Estimates, from a fitted model

Each compound, then its ML-estimated Poisson's ratio
Sm2Pb2O7 0.29
Bi2Sb1.94Ta0.06O9 0.24
InBrTb 0.27
ZnTiPt2Sb2 0.32
Ti0.95Nb0.05C0.95 0.18
Rb2Pr2Lu2S7 0.25
HoBr2.7Cl0.3 0.30
NiAlSi2 0.28
C4HfNTa4 0.23
Er3NbBi4Te6S7 0.27
TiHfTaN (Fm-3m, no. 225) 0.27
ScBr3 0.25
Cs0.96Rb0.04 0.34
TiV6Ge6 0.21
SrRh2Fe2O7 0.33
As0.75Sb0.25 0.24